Crystal, Symmetry, Method, Remark, Result
CuAu₃(110) (Pm3̄m)/WSe₂(0001) (P6₃/mmc) stack, -, ML-r2SCAN+rVV10, this method failed a lab check, interface separation energy 0.83 J m-2
monoclinic AuGeBi(110) surface, "C2, No. 5", ML-r2SCAN+rVV10, -, specific surface energy 0.71 J m-2
Sn4As, C2/m, "ML-r2SCAN, from the Fermi surface", -, ⟨ω_p⟩ 6.85 eV
monoclinic C₁₀H₈Br₄MnN₂, "P2₁/c, No. 14", ML-r2SCAN+rVV10, -, heat of formation -0.20 eV per atom